# Neural-network predictions for materials that may not exist

We ran ML-r²SCAN on Na2LiIrH6 (P-3m1) and found that its estimated band gap is 3.64 eV.
When BeThSi (P6$_3$/mmc) is calculated with ML-r²SCAN, the G is 90 GPa.